A fitted model's guesses for materials that may not exist (not first-principles results).

Formula & Space group & Case & Functional & Remark & Result \\
\hline
Cu4 In2 O1 & I4/mmm & - & ML-DFT (PBEsol) & - & modulus of rigidity 33.9 GPa \\
Cl6 Cs2 Rb1 Rh1 & P$\bar{3}$m1 & - & ML-r2SCAN+rVV10 & - & effective mass of holes 10.2 mₑ \\
Ag1 Li1 Te1 & F$\bar{4}$3m & (110) surface plane & ML-r2SCAN meta-GGA & - & surface energy σ 0.32 J m-2 \\
Be2 Cu1 In5 Pd2 Ti4 & P$\bar{3}$m1 & - & ML-r2SCAN meta-GGA & - & modulus of rigidity 54 GPa \\
monolayer SnSe2 on Mo(100) & - & - & ML-r2SCAN+rVV10 with HSE06 band edges & this method failed a lab check & electron injection barrier 0.29 eV \\
In2 N1 O1 Zr6 & I4/mmm & (112) surface plane & ML-r2SCAN+rVV10 & - & surface energy σ 1.75 J m-2 \\
PbTiO$_3$/LaAl$_{0.5}$In$_{0.5}$O$_3$ heterojunction, coherently strained to (001)-oriented KTaO$_3$ & - & - & an ML model of a dielectric-dependent hybrid + SOC & this method failed a lab check & E$_v$(first layer) - E$_v$(second layer) 1.23 eV \\
Ag8 Fe7 O32 Re1 & Cm & - & ML-r2SCAN+U+rVV10 & - & K$_0$ 83 GPa \\
Fe$_{0.51}$Co$_{0.33}$Zr$_{0.08}$B$_{0.08}$ glass & - & - & ML-r2SCAN meta-GGA & a learned potential made the glass; the modulus is about 15% above a fully relaxed glass's & modulus of elasticity in tension 145 GPa \\
Be3 Ge2 O7 & P2$_1$ & temperature: 300 & ML-r2SCAN meta-GGA & - & mean κ$_{lat}$ at 300 K with no phonon–isotope scattering (r2SCAN phonon BTE) 22.7 W/m-K \\
Au & I4/mmm & Y as a dilute alloying solute & ML-r2SCAN meta-GGA & - & impurity solution energy relative to its pure element -2.74 eV \\
C$_{20}$H$_{24}$N$_8$O$_6$Te$_6$ & P$\bar{1}$ & - & ML-HSE06 hybrid DFT & - & predicted bandgap 1.92 eV \\